Estimates, from a fitted model

Columns: ML-estimated mean atomic volume [Å³]; ML-estimated bulk modulus [gigapascals]; ML-estimated Debye temperature [K]
Pb4SeI6 | 37.5 19.0 112
Be4In2N | 12.22 101 438
La3BiI3 | 37.9 30.3 146
Na3Ta3(CrO6)2 | 11.54 139 492
Zn0.04Ca0.96AlSi | 22.2 55 372
NaNd2HO3 | 14.00 88 374
BiSe2SbO8 (Pbca, No. 61) | 14.62 42.3 269
BaSr2C2O6F2 | 14.20 60 361
K2Cu4Si8Se2O25 | 13.18 49.9 418
YCu2Bi2I2O4 | 19.45 47.9 200
Na3Nb2Se11 | 25.8 22.3 181
K2Nd4Cu4Se9 | 24.4 46.3 221
NaCdSiO3F | 12.91 82 399
TaH5C3NBr5 | 18.89 9.6 154
Ag4H3OF | 12.16 48.6 200
Ni6RuPt | 11.88 214 390
LiBeNd3O6 | 12.36 127 424
Cs2MgAgC5S5N5 | 22.5 14.1 182
Ca0.68Y0.32F2.28 | 13.07 85 461
Hf0.28Zr0.72SiO4 | 10.96 231 672
LiPrZr2Se6 (P21/c, No. 14) | 23.8 54 239
Cl4Ge10H2NO2S3 (P-1) | 21.2 19.7 206
GdMg2Ge | 22.6 56 325
NaCd3C2O7F3 | 12.45 76 334